tetragonal Mn₂PtRh (P4/mmm) | ML-DFT-r2SCAN | wavelength of the reflectance dip: 533 nm